Estimates for ideal, clean interfaces

- rhombohedral CaMgC2O6(10-14) with a rhombohedral InBO3(10-14) overlayer: ML-estimated r²SCAN+rVV10 work per unit area to separate the interface into two free surfaces 1.63 J m⁻²